Estimated by a model fitted to DFT

surrogate HSE06 run on ceria (CeO2) (space group Fm-3m, No. 225), vacancy-vacancy pair (V(O)–V(O)) (remark: shallow levels aren't counted) finished: (4+/3+) defect level above the top of the valence band = 2.45 eV
surrogate HSE06 run on 3C-SiC (space group F-43m), Cl on C's site next to W on Si's site (remark: shallow levels aren't counted) finished: (+/0) defect level above the top of the valence band = 2.15 eV
ML-predicted HSE06 run on HfO2 (space group Pca21), Mg on Hf's site next to W on Hf's site (remark: shallow levels aren't counted) finished: (2-/3-) defect level above the top of the valence band = 5.12 eV
surrogate HSE06 run on ordered Hf0.5Zr0.5O2 (space group Pc, No. 7), W-As pair (W(Hf)–As(O)), compositionally ordered alloy (remark: shallow levels aren't counted) finished: (-/2-) defect level above the top of the valence band = 4.83 eV